Properties predicted by machine learning for real and hypothetical materials (not simulated directly):

According to ML-HSE06, amorphous Si70Ti21Al9 oxide (remark: a learned potential made the glass) has a predicted bandgap with tail states of 4.71 eV.
According to ML-r2SCAN, amorphous Si₀.₉₅Mg₀.₀₅O₀.₉₇₅N₀.₆₅ (remark: a learned potential made the glass) has a predicted bandgap with tail states of 3.57 eV.